Calculated results with some random noise added

{"formula": "In2O3", "sg": "Ia-3", "case": "vacancy-assisted Sn on In sites (with V_In) carrying total charge -2, bixbyite", "xc": "approximate HSE06", "migration barrier (in all three dimensions) [eV]": 3.05}
{"formula": "CaF2", "case": "Cl on interstitial sites in charge state +1, fluorite-type", "xc": "approximate r2SCAN", "energy barrier for diffusion (excluding formation) (in all three dimensions) [eV]": 0.99}
{"formula": "zinc-blende AlAs", "case": "H in interstitial configuration in the +1 charge state", "xc": "approximate HSE06", "migration energy (in all three dimensions) [eV]": 0.88}
{"formula": "silicon", "case": "interstitial Mn atom with charge +1, unpaired electrons: 4", "xc": "approximate r2SCAN", "migration barrier (in all three dimensions) [eV]": 0.63}
{"formula": "In0.5Ga0.5As, with In and Ga in alternate (001) planes (the real alloy is mostly random)", "case": "interstitially diffusing Pd [0]", "xc": "approximate r2SCAN", "hopping barrier for long-range diffusion (within the (0 0 1) plane) [eV]": 0.09}
{"formula": "fcc Rh", "case": "In_Rh–V_Rh pair", "xc": "approximate r2SCAN", "migration barrier (in all three dimensions) [eV]": 2.03}
{"formula": "Ru", "sg": "P63/mmc", "case": "vacancy-assisted Al on Ru sites (with V_Ru), hcp", "xc": "approximate r2SCAN", "migration barrier (in all three dimensions) [eV]": 1.94}
{"formula": "GeO2", "sg": "P42/mnm", "case": "interstitially diffusing Ar [0], rutile", "xc": "approximate r2SCAN", "activation energy for migration (along [0 0 1]) [eV]": 0.32}
{"formula": "fcc Au", "case": "Ga_Au-V_Au pair", "xc": "approximate r2SCAN", "activation energy for migration (in all three dimensions) [eV]": 0.09}
{"formula": "4H-SiC", "case": "interstitial H, q = -1", "xc": "approximate HSE06", "kinetic barrier to long-range diffusion (within the (0 0 1) plane) [eV]": 2.91}
{"formula": "TiO2", "sg": "P42/mnm", "case": "Hf on interstitial sites with charge +4, rutile", "xc": "approximate HSE06", "remark": "In r2SCAN a form with the displaced host atom further from the guest, or the host further rearranged, lies up to 0.6 eV below the lowest compact form", "long-range migration barrier (along [0 0 1]) [eV]": 1.6}
{"formula": "ZnO", "sg": "P63mc", "case": "S migration by the vacancy mechanism, wurtzite, on O's site, paired with a vacancy of O, charge 0", "xc": "approximate r2SCAN", "remark": "In r2SCAN, at the highest saddle, a mostly filled level lies 0.18 eV above the host's conduction edge, so with that method's gap the defect may not hold this charge there", "migration enthalpy (within the (0 0 1) plane) [eV]": 3.05}
{"formula": "TaC", "sg": "Fm-3m", "case": "B_C–V_C complex, rock-salt", "xc": "approximate r2SCAN", "hopping barrier for long-range diffusion (in all three dimensions) [eV]": 3.95}
{"formula": "SiGe", "case": "Ga interstitial in the +1 charge state, ordered zinc-blende", "xc": "approximate HSE06", "migration barrier (in all three dimensions) [eV]": 1.32}
{"formula": "zinc-blende ZnS", "case": "Li_int [+1]", "xc": "approximate r2SCAN", "long-range migration barrier (in all three dimensions) [eV]": 0.62}
{"formula": "ZrSiO4", "sg": "I41/amd", "case": "In in interstitial configuration in charge state +3, zircon-type", "xc": "approximate r2SCAN", "long-range migration barrier (along [0 0 1]) [eV]": 0.55}